HgZnTe (Hg content 6.25%)/InGaSb (In content 6.25%) heterojunction on GaSb(001)
functional: ML-HSE06 + spin-orbit coupling
predicted band gap Eg of In0.0625Ga0.9375Sb: 0.512 eV

monoclinic Cu3ScO6 (C2/m)
functional: ML-r2SCAN+U and HSE06
optical refractive index: 2.66

Rb2Zn3Sn2S8 (P21/c)
functional: ML-r2SCAN+rVV10
E_coh (SOC): 3.39 eV/atom

tetragonal MgMo4Ir5 (P4/mmm)
functional: ML-r²SCAN
L* (CIELAB colour): 83.4